Estimates for ideal, clean interfaces

compound & functional & remark & ideal work of separation [J m-2] \\
\hline
Fm-3m BaS(100) on F-43m BeTe(100) & ML-r²SCAN+rVV10 & - & 0.76 \\
PdCu$_{3}$(100) (Pm$\bar{3}$m)/Na(100) (Im$\bar{3}$m) interface & ML-r²SCAN+rVV10 & - & 1.45 \\
TiAl$_{3}$(001) (I4/mmm)/CuInTe$_{2}$(001) (I$\bar{4}$2d) interface & ML-r²SCAN+rVV10 & this method failed a lab check: work of separation & 2.01 \\
I41/amd Sn(110) on I4/mcm CoSn2(100) & ML-r²SCAN+rVV10 & - & 1.27 \\
Pt(111) (Fm$\bar{3}$m)/TaB$_{2}$(0001) (P6/mmm) interface & ML-r²SCAN+rVV10 & - & 5.67 \\
VRh$_{3}$(100) (Pm$\bar{3}$m)/YSe(100) (Fm$\bar{3}$m) interface & ML-r²SCAN+rVV10 & - & 2.41 \\
LaPd$_{3}$(110) (Pm$\bar{3}$m)/CrB(010) (Cmcm) interface & ML-r²SCAN+rVV10 & - & 3.58 \\
Ta$_{2}$B(101) (I4/mcm)/TiTc(100) (Pm$\bar{3}$m) interface & ML-r²SCAN+rVV10 & - & 5.55 \\
CaWO$_{4}$(001) (I4$_{1}$/a)/SrMoO$_{4}$(112) (I4$_{1}$/a) interface & ML-r²SCAN+rVV10 & - & 0.92 \\
BaMoO$_{3}$(100) (Pm$\bar{3}$m)/K$_{2}$SiF$_{6}$(111) (Fm$\bar{3}$m) interface & ML-r²SCAN+rVV10 & this method failed a lab check: work of separation & 0.59 \\
Fd-3m Bi2Ir2O7(100) on Fm-3m LuS(100) & ML-r²SCAN+rVV10 & - & 3.1 \\
LiPd(10$\bar{1}$1) (P$\bar{6}$m2)/SrSi$_{6}$N$_{8}$(100) (Imm2) interface & ML-r²SCAN+rVV10 & this method failed a lab check: work of separation & 2.39 \\
Ni$_{3}$S$_{2}$(10$\bar{1}$1) (R32)/RbNdS$_{2}$(10$\bar{1}$1) (R$\bar{3}$m) interface & ML-r²SCAN+rVV10 & this method failed a lab check: work of separation & 0.52 \\
Zr$_{3}$Te(101) (I$\bar{4}$)/YH$_{2}$(111) (Fm$\bar{3}$m) interface & ML-r²SCAN+rVV10 & - & 1.45 \\
SiB$_{3}$(100) (Imma)/AlSb(110) (F$\bar{4}$3m) interface & ML-r²SCAN+rVV10 & - & 2.13 \\
HfB$_{2}$(0001) (P6/mmm)/Mo(110) (Im$\bar{3}$m) interface & ML-r²SCAN+rVV10 & - & 5.49 \\
Sr$_{2}$SnS$_{4}$(100) (Ama2)/RuIn$_{3}$(101) (P4$_{2}$/mnm) interface & ML-r²SCAN+rVV10 & - & 1.05 \\
CaSnO$_{3}$(01$\bar{1}$2) (R$\bar{3}$)/TiS$_{3}$(001) (P2$_{1}$/m) interface & ML-r²SCAN+rVV10 & - & 0.35 \\
FeNi(001) (P4/mmm)/CaMgC$_{2}$O$_{6}$(10$\bar{1}$4) (R$\bar{3}$) interface & ML-r²SCAN+rVV10 & this method failed a lab check: work of separation & 0.7 \\
TaC(100) (Fm$\bar{3}$m)/PbI$_{2}$(0001) (P6$_{3}$mc) interface & ML-r²SCAN+rVV10 & this method failed a lab check: work of separation & 0.42 \\
Fd-3m Ge(100) on Pnma SrHfO3(101) & ML-r²SCAN+rVV10 & - & 1.18 \\
Ni$_{3}$B(010) (Pnma)/WSi$_{2}$(110) (I4/mmm) interface & ML-r²SCAN+rVV10 & - & 5.02 \\
P6422 TaSi2(10-11) on Ibam Ti6Ge5(110) & ML-r²SCAN+rVV10 & - & 3.34 \\
Pm-3n V3Si(100) on Fm-3m LaP(100) & ML-r²SCAN+rVV10 & this method failed a lab check: work of separation & 2.04 \\
Fm-3m CaO(100) on P63/mmc BaNiO3(11-20) & ML-r²SCAN+rVV10 & - & 0.82 \\
LuS(100) (Fm$\bar{3}$m)/PdCu$_{3}$(100) (Pm$\bar{3}$m) interface & ML-r²SCAN+rVV10 & - & 2.69 \\
Pnma LaScO3(001) on Ibam SiS2(010) & ML-r²SCAN+rVV10 & - & 0.33 \\
PtIn$_{2}$(111) (Fm$\bar{3}$m)/Rb$_{2}$Te(111) (Fm$\bar{3}$m) interface & ML-r²SCAN+rVV10 & this method failed a lab check: work of separation & 0.37 \\
WS$_{2}$(0001) (P6$_{3}$/mmc)/NaInS$_{2}$(10$\bar{1}$4) (R$\bar{3}$m) interface & ML-r²SCAN+rVV10 & - & 0.29 \\
ZnSnP$_{2}$(110) (I$\bar{4}$2d)/KHoS$_{2}$(10$\bar{1}$4) (R$\bar{3}$m) interface & ML-r²SCAN+rVV10 & - & 0.6 \\
TmOI(001) (P4/nmm)/InP(100) (F$\bar{4}$3m) interface & ML-r²SCAN+rVV10 & - & 0.22 \\
Ta$_{4}$N$_{5}$(001) (I4/m)/NbC(100) (Fm$\bar{3}$m) interface & ML-r²SCAN+rVV10 & - & 2.47 \\